Rough figures, taken from calculations and perturbed at random

{"formula": "silicon", "case": "S in place of one Si atom beside Ga in place of one Si atom", "xc": "approximate HSE06", "binding energy of the neutral pair [eV]": 2}
{"formula": "InGaZnO4", "sg": "P2/m", "case": "Al occupying one Zn site with substitutional Ga on the Zn site as its nearest neighbour, an ordered alloy", "xc": "approximate HSE06", "binding energy when E_F lies at the conduction band's bottom [eV]": -0.64}
{"formula": "rutile SnO2", "sg": "P42/mnm", "case": "Ta on the Sn sublattice paired with Sb occupying one Sn site at nearest-neighbour distance", "xc": "approximate HSE06", "binding energy associated with Sb_Sn(+1) + Ta_Sn(+1) → Sb_Sn–Ta_Sn(+2) [eV]": -0.39}
{"formula": "zinc-blende GaAs", "sg": "F-43m", "case": "C on As's site next to N on As's site", "xc": "approximate HSE06", "charge-conserving binding energy for C_As(-1) + N_As(0) → C_As–N_As(-1) [eV]": -0.04}
{"formula": "anatase TiO2", "sg": "I41/amd", "case": "1NN complex of substitutional Y on the Ti site with Mg on the Ti sublattice", "xc": "approximate HSE06", "remark": "the host may rearrange around Mg_Ti–Y_Ti(0)", "pair binding energy (Mg_Ti(0) + Y_Ti(0) → Mg_Ti–Y_Ti(0)) [eV]": 0.36}
{"formula": "w-AlN", "case": "complex of Hf replacing an Al atom and Y replacing an Al atom", "xc": "approximate HSE06", "pair binding energy for a Fermi level at mid-gap [eV]": 0.09}
{"formula": "HfZrO4", "sg": "Pc", "case": "F-on-O substitution and a single O vacancy on neighbouring sites, an ordered alloy", "xc": "approximate HSE06", "binding energy (attraction positive) for F_O(+1) + v_O(+2) → F_O–v_O(+3) [eV]": -0.16}
{"formula": "HfSiO4", "sg": "I41/amd", "case": "Al_Si-B_Si complex", "xc": "approximate HSE06", "remark": "Al_Si–B_Si can rearrange into a lower defect", "energy released by the reaction Al_Si(-1) + B_Si(-1) → Al_Si–B_Si(-2) [eV]": -0.34}
{"formula": "monoclinic ZrO2", "case": "Si occupying one Zr site immediately neighbouring Ti at a site normally held by Zr", "xc": "approximate HSE06", "remark": "some electrons of Si_Zr–Ti_Zr(-3) may be the host's own; some electrons of Si_Zr(-2) may be the host's own", "binding energy of the -3 complex [eV]": 0.14}
{"formula": "α-quartz SiO2", "case": "Cu interstitial in the first coordination shell of substitutional Sn on the Si site", "xc": "approximate HSE06", "binding energy (positive if they attract) (between neutral defects) [eV]": 1.66}
{"formula": "θ-Al2O3", "case": "F_O substitutional defect in the first coordination shell of substitutional Hf on the Al site", "xc": "approximate HSE06", "neutral complex dissociation energy [eV]": 1.27}
{"formula": "bixbyite In2O3", "case": "1NN complex of Sn on the In sublattice with one C atom in place of a host O atom", "xc": "approximate HSE06", "charge-neutral pair binding energy [eV]": -0.11}
{"formula": "4H-SiC", "case": "As on Si's site next to N on C's site", "xc": "approximate HSE06", "fixed-charge binding energy for As_Si(+1) + N_C(+1) + 2 e⁻ → As_Si–N_C(0) [eV]": 1.16}
{"formula": "h-BN", "sg": "P63/mmc", "case": "Be_B-V_N pair", "xc": "approximate HSE06", "energy lowering upon pairing, Be_B(-1) + v_N(-1) → Be_B–v_N(-2) [eV]": 1.07}
{"formula": "wurtzite GaN", "case": "S on the N site paired with Sc at a Ga site", "xc": "approximate HSE06", "neutral-state association energy [eV]": -0.05}
{"formula": "molybdenite (MoS2)", "sg": "P63/mmc", "case": "nearest-neighbor pair of a Re_Mo substitution and fluorine substituting for sulfur", "xc": "approximate HSE06", "remark": "the donor level of Re_Mo is probably too deep", "fixed-charge binding energy (q = +1) [eV]": 0.09}
{"formula": "ferroelectric orthorhombic HfO2", "case": "1NN complex of N substituting for O with Sc substituting for Hf", "xc": "approximate HSE06", "reaction energy gain for N_O(+3) + Sc_Hf(-1) → N_O–Sc_Hf(+2) [eV]": 0.44}
{"formula": "rhombohedral perovskite LaAlO3", "case": "vacancy of O next to interstitial H", "xc": "approximate HSE06", "remark": "the atom fills the vacancy", "binding energy when E_F lies at mid-gap [eV]": 1.16}
{"formula": "β-Ga2O3", "case": "N-on-O substitution with a single In atom replacing Ga as its nearest neighbour", "xc": "approximate HSE06", "pair binding energy at total charge +1 [eV]": 0.43}
{"formula": "B1 MgO", "case": "complex of substitutional Ga on the Mg sublattice and a vacant O site", "xc": "approximate HSE06", "Fermi-level-dependent binding energy at the conduction band's bottom [eV]": 0.24}
{"formula": "hexagonal La2O3", "case": "complex of aluminum replacing a lanthanum atom and an extra, interstitial oxygen atom", "xc": "approximate HSE06", "neutral binding energy [eV]": 0.38}
{"formula": "SiGe, ordered as zinc blende (the real alloy is random)", "case": "complex of H at an interstitial site and Sn at a site normally held by Ge at nearest-neighbour separation", "xc": "approximate HSE06", "remark": "Sn_Ge(0) can rearrange into a lower defect", "binding energy (positive if they attract) (Sn_Ge(0) + H_i(-1) → Sn_Ge–H_i(-1)) [eV]": 0.17}